| formula | space group | theory | remark | highest phonon wavenumber at q = 0 (without LO–TO splitting) [cm-1] |
|---|---|---|---|---|
| cubic KF3 (potassium fluoride) | Im-3, #204 | ML-r²SCAN | without LO-TO splitting | 536 |
| monoclinic CaFe3O(AsO4)3 | P21/m, #11 | ML-r2SCAN+U | without LO-TO splitting | 955 |